{"compound": "Ca2Sn", "space_group": "Pnma", "system": "Li on Ca's site", "method": "ML-HSE06", "remark": "further charges may be stable", "trap level Et − Ev (0/-1) [eV]": 0.00}